# Approximate values from a learned model for real and hypothetical materials

ScZn3Al4B16 [P6/mmm], (10-12) surface
functional: ML-r2SCAN
surface energy σ: 1.95 J/m^2

Cs2Se [Fdd2]
functional: ML-HSE06
predicted bandgap energy: 2.61 eV